Estimated by a model fitted to DFT

| Compound | Symmetry | System | Theory | Remark | Result |
|---|---|---|---|---|---|
| monoclinic HfO2 | - | nitrogen atom occupying an oxygen site next to scandium at a hafnium site | surrogate HSE06 | shallow levels aren't counted | thermodynamic charge transition level (+3/+2) from the valence band 1.5 eV |
| m-ZrO2 | - | nearest-neighbor pair of Ge at a Zr site and substitutional Ga on the O sublattice | estimated HSE06 | shallow levels aren't counted | energy of the 0/-1 transition above the valence band top 3.24 eV |
| 4H-SiC | - | one Al atom in place of a host C atom as a nearest neighbour of one N atom in an interstitial position | ML-estimated HSE06 | shallow levels aren't counted | ε(-1/-2) − E_V 2.7 eV |
| diamond cubic Si | No. 227 | P substitutional adjacent to vanadium in an interstitial position | estimated HSE06 | shallow levels aren't counted | (+/0) thermodynamic transition level above the valence band edge 0.82 eV |
| θ-Al2O3 | - | Sb on the Al sublattice and Nb on the Al sublattice side by side | surrogate HSE06 | shallow levels aren't counted | location of ε(+2/+1) above the valence band edge 3.3 eV |
| HfZrO4 | Pc | nearest-neighbour configuration of the Ag-on-Zr substitution and La on the Zr sublattice, an ordered alloy | surrogate HSE06 | shallow levels aren't counted | ε(-3/-4) referenced to the valence band edge 2.04 eV |